Estimates for ideal, clean interfaces

RbDyS2 (0001) with a BiPO4 (0001) overlayer; ML-predicted r2SCAN+rVV10; separation work 0.48 J m⁻²
Ta2Si (112) (CuAl2 structure) with an Ir (111) overlayer; ML-predicted r2SCAN+rVV10 (remark: this method has passed no lab check, and failed one on pairs that react); ideal work of separation (W_sep) 5.09 J m⁻²
NiSb (10-10) with a NbIr3 (100) overlayer; ML-predicted r2SCAN+rVV10; separation work 3.06 J m⁻²
AlInN2 (010) [wurtzite (10-10)] with a HfRu (100) overlayer; ML-predicted r2SCAN+rVV10 (remark: this method failed a lab check: work of separation); separation work 3.38 J m⁻²
NaTmS2 (10-14) with a ZrS3 (001) overlayer; ML-predicted r2SCAN+rVV10; separation work 0.34 J m⁻²
Cd (0001) with a Ta2Ni (110) overlayer; ML-predicted r2SCAN+rVV10; separation work 2.79 J m⁻²
FePt (100) with a Hf5Ge3 (10-10) overlayer; ML-predicted r2SCAN+rVV10; separation work 4.34 J m⁻²
Cs (100) with a NbPd3 (001) overlayer; ML-predicted r2SCAN+rVV10; separation work 1.31 J m⁻²
BaCu2S2 (101) with a HfTe5 (010) overlayer; ML-predicted r2SCAN+rVV10 (remark: this method failed a lab check: work of separation); separation work 0.67 J m⁻²
BaMg2P2 (10-11) with a TiSi2 (001) [Cmcm] overlayer; ML-predicted r2SCAN+rVV10 (remark: this method failed a lab check: work of separation); separation work 1.04 J m⁻²
Sr-terminated SrHfO3 (010) (orthorhombic perovskite structure) with a Zr (0001) overlayer; ML-predicted r2SCAN+rVV10 (remark: this method failed a lab check: a work of adhesion's change between two substrates); ideal work of separation (W_sep) 1.62 J m⁻²
GaP (110) with a Nb2AlC (0001) overlayer; ML-predicted r2SCAN+rVV10 (remark: this method failed a lab check: work of separation); separation work 3.38 J m⁻²
Fm-3m YSb(100) on Cmce Ba2PdF6(100); ML-predicted r2SCAN+rVV10 (remark: this method failed a lab check: work of separation); separation work 1.56 J m⁻²
AlAs (100) with a NbRh3 (110) overlayer; ML-predicted r2SCAN+rVV10 (remark: this method failed a lab check: work of separation); separation work 3.51 J m⁻²
Cu2SnS3 (010) with a Pt3Si (10-1) overlayer; ML-predicted r2SCAN+rVV10 (remark: this method failed a lab check: work of separation); separation work 1.97 J m⁻²
CaI2 (0001) with a Hf5Ge3 (10-11) overlayer; ML-predicted r2SCAN+rVV10 (remark: this method failed a lab check: work of separation); separation work 0.31 J m⁻²